Machine-learning estimates, not calculations

Calculations on a pair made of a hafnium vacancy and yttrium substituting for hafnium in o-hafnium(IV) oxide (Pca21, orthorhombic) with surrogate HSE06 yield a binding energy (positive if they attract) (Y_Hf(-1) + v_Hf(-4) → Y_Hf–v_Hf(-5)) of -0.44 eV.